Machine-learning estimates, not calculations

Pbcn MgTe2O5(110) on Fm-3m PbSe(100) was studied in surrogate r2SCAN+rVV10, where its W_sep equals 0.53 J m-2.